Machine-learning estimates for materials that may not exist.

ML-r2SCAN run on Hg3Te2S (Cmc21, no. 36) finished: electronic permittivity by r2SCAN = 12.9